Values estimated by a neural network for materials that may not exist (not simulated directly)

1. Ta5AuK [C2/m]: ML-r2SCAN meta-GGA intraband plasma frequency 3.38 eV
2. VMg–a-HfO2 interface: ML-r2SCAN meta-GGA (remark: a learned potential made the glass) ideal work of separation with unrelaxed surfaces 1.96 J/m²
3. Cu2GaAlSe2S2 [C2], Mg on Ga's site: ML-r²SCAN with HSE06 band edges (remark: further charges may be stable) charge-state transition level (-/0) referenced to the VBM 0.09 eV
4. Pd3FeO6 [Cmmm]: ML-r2SCAN meta-GGA intraband plasma frequency 0.87 eV